amorphous Hf58Al23Mg19 oxide
functional: ML-r2SCAN+rVV10
remark: a learned potential made the glass
volumetric mass density: 7.42 g/cm3

amorphous Bi–Sn–Ge–O (25.1 at.% Bi, 6.8 at.% Sn, 5.6 at.% Ge and 62.5 at.% O)
functional: ML-r2SCAN+rVV10
remark: a learned potential made the glass
volumetric mass density: 7.65 g/cm3

amorphous Ge–Pb–B–Te–O (17 at.% Ge, 7.8 at.% Pb, 6.3 at.% B, 5.9 at.% Te and 63 at.% O)
functional: ML-r2SCAN+rVV10
remark: a learned potential made the glass
volumetric mass density: 5.16 g/cm3

amorphous TiZrB (atomic ratio Ti:Zr:B = 49:37:14)
functional: ML-r2SCAN
remark: a learned potential made the glass
volumetric mass density: 5.44 g/cm3

amorphous Al–Bi–Hf–O (19.1 at.% Al, 10.3 at.% Bi, 8.8 at.% Hf and 61.8 at.% O)
functional: ML-r2SCAN+rVV10
remark: a learned potential made the glass
volumetric mass density: 6.67 g/cm3

amorphous Ti44Si42Nb14 oxide
functional: ML-r2SCAN+rVV10
remark: a learned potential made the glass
volumetric mass density: 3.14 g/cm3

amorphous Hf–Y–Ti–O (18.4 at.% Hf, 8.3 at.% Y, 8 at.% Ti and 65.3 at.% O)
functional: ML-r2SCAN+rVV10
remark: a learned potential made the glass
volumetric mass density: 7.32 g/cm3

amorphous FeNiAl (atomic ratio Fe:Ni:Al = 45:36:19)
functional: ML-r2SCAN
remark: a learned potential made the glass
volumetric mass density: 7.16 g/cm3

amorphous TaTiNbB (atomic ratio Ta:Ti:Nb:B = 43:13:10:34)
functional: ML-r2SCAN
remark: a learned potential made the glass
volumetric mass density: 11.53 g/cm3

amorphous As17Mg20Te63
functional: ML-r2SCAN+rVV10
remark: a learned potential made the glass
volumetric mass density: 5.08 g/cm3

amorphous Ga–In–O (26.8 at.% Ga, 13.2 at.% In and 60 at.% O)
functional: ML-r2SCAN+rVV10
remark: a learned potential made the glass
volumetric mass density: 5.85 g/cm3

amorphous AlTaS (atomic ratio Al:Ta:S = 39:8:53)
functional: ML-r2SCAN+rVV10
remark: a learned potential made the glass
volumetric mass density: 3.39 g/cm3

amorphous Nb88Si12
functional: ML-r2SCAN
remark: a learned potential made the glass
volumetric mass density: 7.85 g/cm3

amorphous Si93Nb7 oxynitride with 42% N
functional: ML-r2SCAN+rVV10
remark: a learned potential made the glass
volumetric mass density: 2.88 g/cm3

amorphous Te–La–O (23.6 at.% Te, 11.6 at.% La and 64.7 at.% O)
functional: ML-r2SCAN+rVV10
remark: a learned potential made the glass
volumetric mass density: 5.60 g/cm3

amorphous Si–Al–Ba–O (19.8 at.% Si, 13.9 at.% Al, 2.9 at.% Ba and 63.4 at.% O)
functional: ML-r2SCAN+rVV10
remark: a learned potential made the glass
volumetric mass density: 2.77 g/cm3

amorphous Ta79W21 oxide
functional: ML-r2SCAN+rVV10
remark: a learned potential made the glass
volumetric mass density: 6.91 g/cm3

amorphous Hf–Lu–O (23.6 at.% Hf, 11.6 at.% Lu and 64.7 at.% O)
functional: ML-r2SCAN+rVV10
remark: a learned potential made the glass
volumetric mass density: 9.41 g/cm3

amorphous Si14In17Te69
functional: ML-r2SCAN+rVV10
remark: a learned potential made the glass
volumetric mass density: 5.16 g/cm3

amorphous Te–Sc–O (23.3 at.% Te, 12 at.% Sc and 64.7 at.% O)
functional: ML-r2SCAN+rVV10
remark: a learned potential made the glass
volumetric mass density: 4.97 g/cm3

amorphous FeP (atomic ratio Fe:P = 54:46)
functional: ML-r2SCAN
remark: a learned potential made the glass
volumetric mass density: 6.03 g/cm3

amorphous GeSeS (atomic ratio Ge:Se:S = 13:60:27)
functional: ML-r2SCAN+rVV10
remark: a learned potential made the glass
volumetric mass density: 3.62 g/cm3

amorphous Si63Ba37 oxynitride with 67% N
functional: ML-r2SCAN+rVV10
remark: a learned potential made the glass
volumetric mass density: 4.14 g/cm3

amorphous Ti–Ge–Si–O (18.7 at.% Ti, 8.7 at.% Ge, 6 at.% Si and 66.7 at.% O)
functional: ML-r2SCAN+rVV10
remark: a learned potential made the glass
volumetric mass density: 3.52 g/cm3